Neural-network predictions for possibly hypothetical materials (not first-principles results).

Q: What does ML-DFT (r2SCAN) give for the Zn-Co-Ni-Pt compound Zn3Co3Ni3Pt (space group No. 166)?
A: The bare plasma frequency ω_pl is 5.5 eV.

Task: estimate the ML-DFT (r2SCAN) result for the (111) surface plane of Sn-Hg-In compound Sn15HgIn4 (space group No. 123).
Answer: WF 4.1 eV

Task: estimate the ML-DFT (r2SCAN) result for amorphous Zr–Ta–Y–Mg–O (15.1 at.% Zr, 10.7 at.% Ta, 4 at.% Y, 3.7 at.% Mg and 66.6 at.% O) (remark: a learned potential made the glass).
Answer: static dielectric constant 21

Task: estimate the ML-r2SCAN+rVV10 result for ordered Rb4Sb1.5As1.5 (space group No. 4).
Answer: conduction-band effective mass 0.9 m₀

Q: What does an ML model of a learned potential give for amorphous Te–Ti–O–N (32.5 at.% Te, 2.8 at.% Ti, 52.3 at.% O and 12.3 at.% N)?
A: The mass density is 4.7 g cm⁻³.

Task: estimate the ML-r2SCAN+U result for Al1 B1 Fe1 O4 (space group No. 62).
Answer: bulk modulus B_0 190 GPa

Task: estimate the ML-DFT (r2SCAN) result for Ca9 Co3 Ge12 Si3 Tl4 (space group No. 119).
Answer: shear modulus μ 36 GPa

Q: What does ML-DFT (r2SCAN) give for Al1 K1 O12 P4 (space group No. 12)?
A: The hole effective mass is 7 m₀.